Surrogate-model predictions

estimated DFT-HSE06 predicts that an In substitutional on Hf adjacent to the O self-interstitial in baddeleyite-type HfO₂ (remark: shallow levels aren't counted) has a (-/0) CTL below the CBM of 4.4 eV.
ML-DFT-HSE06 gives a Zn substitutional on In adjacent to a Li interstitial in cubic In₂O₃ (remark: shallow levels aren't counted) a donor ionization energy (0/+) of 2.18 eV.
surrogate DFT-HSE06 gives a C substitutional on Si adjacent to a Cd substitutional on Si in β-Si₃N₄ (remark: shallow levels aren't counted) a (2-/-) CTL below the CBM of 3.78 eV.
surrogate DFT-HSE06 gives a Hf substitutional on Al adjacent to an Al vacancy in AlAs (remark: shallow levels aren't counted) a (-/0) CTL below the CBM of 1.34 eV.
ML-predicted DFT-HSE06 gives Be on Al's site next to Fe on Al's site in wurtzite AlN (P63mc) (remark: shallow levels aren't counted) a donor ionization energy (0/+) of 5.33 eV.
surrogate DFT-HSE06 predicts that Cu on Zr's site next to Hf on Zr's site in ZrSiO4 (I41/amd) (remark: shallow levels aren't counted) has a (-/0) CTL below the CBM of 5.63 eV.